Estimates, from a fitted model

Columns: ML-estimated formation enthalpy per atom [eV/atom]; ML-estimated thermal conductivity [W/(m K)]; ML-estimated shear modulus G [GPa]
Ho4As3 (I-43d) = -1.4 2.78 43.9
Al0.88B0.12N = -1.6 11.2 130
monoclinic Zn2Te3S8 (C2/c, #15) = -0.28 1.22 13.4
HoISe = -1.9 1.95 14.2
NbTeI3F6 (P21/c) = -1.9 0.86 7.6
orthorhombic INd3O4 (Cmcm, #63) = -3.5 2.78 35.9
Na2Ho = 0.08 29.6 5.5
Er2BN3 = -1.6 4.65 69
Eu3SiS = -1.3 1.23 25.9
PbZr0.82Ti0.18O3 = -2.7 1.36 47.3
Co0.01O2Ti0.99 (I41/amd) = -3.2 10.4 66
Co2HfF8 = -3.0 2.05 34.2
TbTeBr = -1.8 1.45 14.6
CuF3 = -1.6 4.96 31.0
K3LaBr6 = -2.1 0.71 6.7
Si3Ca = -0.29 18.1 48.3